crystal, symmetry, theory, E-modulus [GPa]
tetragonal Ca5Zn2Al, No. 140, ML-r2SCAN meta-GGA, 42.1
monoclinic K2MoAuSe6, No. 15, ML-r2SCAN+rVV10, 23.3
orthorhombic Y5Ni2Se2, No. 64, ML-r2SCAN meta-GGA, 75
WMo2Tc3Al, P4/nmm, ML-r2SCAN meta-GGA, 335
ZrInGe7Pt5, F-43m, ML-r2SCAN meta-GGA, 89
trigonal LaSc2Cu3Sn2Bi4, No. 163, ML-r2SCAN+rVV10, 87
triclinic Li3V11O18, No. 2, ML-r2SCAN+U, 198
CoCu4, Cmmm, ML-r2SCAN meta-GGA, 172
trigonal BaGaGeH, No. 156, ML-r2SCAN+rVV10, 97
tetragonal LaLiOTe, No. 129, ML-r2SCAN meta-GGA, 76
orthorhombic Y3Mn4CrSi16, No. 59, ML-r2SCAN meta-GGA, 247
Ti3Pd13, P-62m, ML-r2SCAN meta-GGA, 185
YRh2BiSi, P4/nmm, ML-r2SCAN meta-GGA, 109
hexagonal Hf24P8Pt3Rh, No. 189, ML-r2SCAN meta-GGA, 211
HfPt7Si10Te2, Amm2, ML-r2SCAN meta-GGA, 136
trigonal Ti3IrIn2C2, No. 156, ML-r2SCAN meta-GGA, 250
hexagonal La4AlO3, No. 194, ML-r2SCAN meta-GGA, 112
monoclinic Hf6PtC4, No. 12, ML-r2SCAN meta-GGA, 288
orthorhombic MnLi6Al, No. 65, ML-r2SCAN meta-GGA, 37.1
Sr5GaAl4Si5, P-6m2, ML-r2SCAN meta-GGA, 95
trigonal Au2Sn, No. 164, ML-r2SCAN meta-GGA, 47.6
monoclinic Ca2B2N3I, No. 4, ML-r2SCAN+rVV10, 65
tetragonal Pa4O, No. 139, ML-DFT (PBEsol), 146
tetragonal Th2KNb5O2, No. 139, ML-r2SCAN meta-GGA, 95